# Neural-network predictions for materials that may not exist (not first-principles results)

With ML-DFT (r2SCAN), we obtain for an OsCa electrode on Al2O3 (remark: a learned potential made the glass) a unrelaxed work of separation of 2.18 J/m². With ML-DFT (r2SCAN), we obtain for the (001) surface of Ti5Mn4Ag (space group P4/mmm) a surface energy of 1.36 J/m2. With ML-r2SCAN with HSE06's shift, we obtain for amorphous Fe85Ti15 oxide (remark: a learned potential made the glass; this method failed a lab check) a predicted Tauc gap of 3.87 eV. With ML-DFT (r2SCAN), we obtain for Pt4SnMg7La2 (space group P-4m2, tetragonal) a shear modulus of 25.6 GPa.